Surrogate-model predictions

Formula, Symmetry, Case, Functional, Remark, Result
theta-alumina, -, Na–B complex (Na_{Al}–B_{Al}), ML-DFT-HSE06, shallow levels aren't counted, transition level above valence band (+1/0) 0.64 eV
germanium-I, -, Be–In complex (Be_{i}–In_{Ge}), ML-DFT-HSE06, -, binding energy (positive if they attract) (between neutral defects) 0.88 eV
molybdenite (molybdenum disulfide), P6_3/mmc, Ta–Si complex (Ta_{Mo}–Si_{Mo}), surrogate DFT-HSE06, -, binding energy (positive if they attract) (Si_Mo(-2) + Ta_Mo(-1) → Si_Mo–Ta_Mo(-3)) -0.85 eV
diamond cubic silicon, -, C–Be complex (C_{Si}–Be_{Si}), ML-predicted DFT-HSE06, -, binding energy (positive if they attract) (between neutral defects) 0.15 eV
monoclinic hafnium oxide, P2_1/c, Fe–Nb complex (Fe_{i}–Nb_{Hf}), estimated DFT-HSE06, -, binding energy (positive if they attract) (Nb_Hf(-1) + Fe_i(0) → Nb_Hf–Fe_i(-1)) 0.39 eV
wurtzite gallium nitride, P6_3mc, Se–S complex (Se_{N}–S_{N}), ML-predicted DFT-HSE06, -, binding energy (positive if they attract) (S_N(+1) + Se_N(+1) → S_N–Se_N(+2)) -0.46 eV
TiO2, P42/mnm, "H migration by the interstitial mechanism, rutile, charge -1", estimated DFT-r2SCAN, -, migration barrier 0.8 eV
zinc-blende indium phosphide, F-43m, "interstitial Ge diffusion, singly positive", surrogate DFT-HSE06, -, migration barrier 1.01 eV
monoclinic gallium oxide, -, Si–Mn complex (Si_{O}–Mn_{Ga}), ML-estimated DFT-HSE06, -, binding energy (positive if they attract) (Mn_Ga(-1) + Si_O(0) → Mn_Ga–Si_O(-1)) 0.34 eV
rhombohedral LaAlO3, R-3c, S on O's site next to Ta on Al's site, ML-estimated DFT-HSE06, shallow levels aren't counted, transition level above valence band (+6/+4) 0.72 eV
InGaZnO4, P2/m, "Si migration by the interstitial mechanism, ordered crystalline, charge +2", ML-DFT-r2SCAN, -, migration barrier 1.35 eV
monoclinic HZO, Pc, "Zn–Ta complex (Zn_{Zr}–Ta_{Hf}), compositionally ordered alloy", ML-predicted DFT-HSE06, shallow levels aren't counted, transition level below conduction band (0/-1) 4.51 eV